Values estimated by a neural network (not calculations):

ML-r2SCAN+rVV10 predicts that trigonal CaMg₂Sb₂ (0001)/orthorhombic K₂S₃ (010) (remark: this method failed a lab check) has an ideal work of separation (W_sep) of 0.64 J m⁻².
ML-r2SCAN+rVV10 gives Im-3m Li(110) on R-3m CaCN2(01-12) (remark: this method failed a lab check) an ideal work of separation (W_sep) of 0.50 J m⁻².
ML-r2SCAN+rVV10 predicts that orthorhombic BaBr₂ (100)/γ-Bi₂MoO₆ (100) (remark: this method failed a lab check) has an ideal work of separation (W_sep) of 0.67 J m⁻².
ML-r2SCAN+rVV10 gives cubic MgSe (100)/foordite SnNb₂O₆ (100) (remark: this method failed a lab check) an ideal work of separation (W_sep) of 0.34 J m⁻².
ML-r2SCAN+rVV10 predicts that Pnma CoB(210) on P42/mnm SnO2(110) (remark: this method failed a lab check) has an ideal work of separation (W_sep) of 1.73 J m⁻².
ML-r2SCAN+rVV10 predicts that Pm-3m CsAu(110) on Pm-3m Ca3BiN(100) (remark: this method failed a lab check) has an ideal work of separation (W_sep) of 0.70 J m⁻².
ML-r2SCAN+rVV10 predicts that Cmcm FeAl6(100) on Immm V3B4(001) (remark: this method failed a lab check) has an ideal work of separation (W_sep) of 4.06 J m⁻².
ML-r2SCAN+rVV10 predicts that hexagonal Hf (10-10)/orthorhombic TaVO₅ (100) (remark: this method failed a lab check) has an ideal work of separation (W_sep) of 2.99 J m⁻².
ML-r2SCAN+rVV10 gives bcc Mo (100)/cubic HfRu (110) (remark: this method failed a lab check) an ideal work of separation (W_sep) of 4.60 J m⁻².
ML-r2SCAN+rVV10 gives α2-Ti₃Al (10-10)/fcc Au (100), fit 3 (remark: this method failed a lab check) an ideal work of separation (W_sep) of 3.98 J m⁻².
ML-r2SCAN+rVV10 gives hexagonal AlN (0001)A/orthorhombic W₂C (101) (remark: this method failed a lab check) an ideal work of separation (W_sep) of 4.58 J m⁻².
ML-r2SCAN+rVV10 gives rock-salt KF (100)/α-Ti₃SiC₂ (0001) (remark: this method failed a lab check) an ideal work of separation (W_sep) of 1.11 J m⁻².
ML-r2SCAN+rVV10 gives hexagonal HfB₂ (0001)/TiSi₂ (001) (Fddd) (remark: this method failed a lab check) an ideal work of separation (W_sep) of 4.82 J m⁻².
ML-r2SCAN+rVV10 predicts that cubic NaF (100)/rhombohedral Ge₄As₂Te₇ (0001) (remark: this method failed a lab check) has an ideal work of separation (W_sep) of 0.21 J m⁻².
ML-r2SCAN+rVV10 predicts that I4/mcm Zr2Si(001) on Imm2 Cu2GeTe3(010) (remark: this method failed a lab check) has an ideal work of separation (W_sep) of 2.60 J m⁻².
ML-r2SCAN+rVV10 gives chalcopyrite CuAlTe₂ (110)/monoclinic Zn₂V₂O₇ (021) (remark: this method failed a lab check) an ideal work of separation (W_sep) of 0.81 J m⁻².